Estimated by a model fitted to DFT

HfZrO4 (Pc), complex of interstitial Mn and Re occupying one Hf site at nearest-neighbour separation, an ordered alloy; ML-HSE06 (remark: shallow levels aren't counted); thermodynamic +8/+7 level above the valence band: 0.58 eV